# ML estimates for materials that may not exist (not calculations)

* amorphous Si38Ga21Se41: ML-r2SCAN+D3 (remark: a learned potential made the glass) estimated band gap excluding tail states 1.74 eV
* non-crystalline gallium-germanium-arsenic-sulfur (23 at.% Ga, 34 at.% Ge, 5 at.% As and 38 at.% S): ML-DFT-HSE06 (remark: a learned potential made the glass) estimated band gap excluding tail states 1.99 eV